Estimated by a model fitted to DFT

Calculations on Sc at a site normally held by Al in the first coordination shell of an interstitial Cr atom in wurtzite AlN with ML-predicted HSE06 yield a binding energy at E_F = mid-gap of 0.33 eV.
With surrogate HSE06, we obtain for a complex of substitutional In on the Ga sublattice and a Cu atom at an interstitial site in wurtzite GaN (P63mc) a binding energy with pair and constituents neutral of 0.1 eV.